Estimates, from a fitted model

Columns: ML-estimated melting point [K]; ML-estimated Debye temperature [kelvin]
LaMg5, 970, 310
Yb2Al, 1000, 180
Rb3PrI4Cl2, 910, 120
Na5Tl2, 570, 150
Na4MgP2, 1100, 330
DyMnMo2O8, 1500, 350
trigonal ruthenium dibromide [P-3m1, trigonal], 860, 160
KTbCdTe3, 1300, 150
WSe2Cl12, 420, 150
ZrSn3, 1300, 260
K6Ir2Pd3F20, 900, 250
CdRu3, 1600, 320
La2Ga, 1200, 190
EuTl, 1300, 140
Rh3Si, 1700, 370
Ta0.92P0.1As0.9, 2300, 390
YInGa, 1500, 270
Re2Y [P63/mmc], 2700, 260
orthorhombic Cd4Pt [Aea2, orthorhombic], 920, 200
Be2Tl3AsSe5, 870, 150
Mg3BiSb7Se15, 950, 190
La4In6O15 [Ima2], 2100, 380
GaO2, 1600, 580
Cs3LaEu3Cl12, 1000, 170